Every entry in this file is a machine-learned estimate of what the listed functional would return, not a calculated or measured result. Some random noise has been added.

Note on a layer of Co(0001) on a substrate of rutile-type TiO2(101) with 4.0e14 atoms/cm² of B sandwiched between them (remark: not checked against measurements): work of adhesion (energy per area to part the interface into relaxed surfaces, leaving the impurity where the energy is lower) with ML-r2SCAN is 1.7 J/m2.
Estimated work of separation (relaxed separated slabs minus the joined interface, per unit area, with the impurity on its preferred side) for the RuAl(110)/ζ-Fe2N-type Mo2C(111) interface after the addition of F at 4.1 atoms per nm² (remark: this method has passed no lab check, and failed one on pairs that react) (ML-r2SCAN+rVV10): 2.1 J/m².
Next is an interface holding 8.0e14 Ti atoms per square centimetre between Ga(010) and WSi-ended W5Si3-type W5Si3(110) (remark: not checked against measurements), where ML-r2SCAN puts the relaxed separation work (lower of the values for leaving the impurity on the film or on the substrate) at about 3.4 J/m².
For the relaxed work of separation (cost per unit area of detaching the film, with the impurity on the more favourable face) for the RuAl(110)-on-LaAlO3(10-14) (rhombohedral perovskite structure) interface carrying 0.83 ML of F (remark: not checked against measurements), the ML-r2SCAN value is 1.1 J/m².
For W(110) in contact with Pd2Si(10-11) (Fe2P structure) across an interface containing 3.5 atoms of Cl per square nanometre (remark: this method has passed no lab check, and failed one on pairs that react), ML-r2SCAN+rVV10 gives the relaxed separation energy per unit area as 1.83 J/m².
For the interface between Al3Sc(111) and B-ended aluminium diboride-type HfB2(0001) containing 0.81 ML of Cl (remark: not checked against measurements), we find the ML-r2SCAN relaxed work of adhesion to be 0.40 J/m2.
What does ML-r2SCAN+rVV10 give for the work of separation of Au(001)/MnP-type IrSi(011) with S at an areal density of 10.2 nm^-2 between film and substrate (remark: this method has passed no lab check, and failed one on pairs that react)? 0.95 J/m².
Density functional theory with ML-r2SCAN puts the relaxed work of separation for the TiN(001)/Mo2C(111) (ζ-Fe2N structure) boundary decorated with 4.8 atoms of B per square nanometre (remark: not checked against measurements) at about 1.7 J/m2.
For the interfacial work of separation (both surfaces relaxed, impurity retained by the one that binds it more strongly) for Cu(001) on sinoite-type Si2N2O(010) with N at a coverage of 0.61 ML between them (remark: this method failed its lab check), the ML-r2SCAN+rVV10 value is about 1.0 J/m².
The relaxed adhesion energy (work per area to split the interface, minimized over which surface keeps the impurity) obtained with ML-r2SCAN for an interface holding a sheet density of 1.4e15 Cl atoms per cm² between Sb(0001) and S-ended Ti2SC(0001) (211 MAX structure) (remark: not checked against measurements) is 0.1 J/m².
Density functional theory with ML-r2SCAN+rVV10 puts the film-substrate work of separation (including relaxation, with the impurity remaining on the surface where it is more stable) for Cu(001) deposited over 1/3 ML of H on α-cristobalite-type SiO2(101) (remark: this method failed a lab check: a work of adhesion's change between two substrates) at about 0.33 J/m².
The ML-r2SCAN+rVV10 work of separation (relaxed, with the impurity staying on whichever surface gives the lower energy) for Cd(0001) in contact with TiO2-ended BaTiO3(001) (cubic perovskite structure) across an interface containing 1.2e15 atoms/cm² of H (remark: this method failed a lab check: a work of adhesion's change between two substrates) is about 0.53 J/m².
The relaxed interfacial work of separation obtained with ML-r2SCAN for the Au(111)/rock salt-type NbC(110) junction incorporating Mg impurities at 1.2e15 cm⁻² (remark: not checked against measurements) is 2.8 J/m2.
The ML-r2SCAN+rVV10 number for the relaxed separation work of Co(0001) deposited over H impurities at 2.6e14 cm⁻² on SrO-ended cubic perovskite-type SrTiO3(001) (remark: this method failed a lab check: a work of adhesion's change between two substrates) is about 0.8 J/m2.
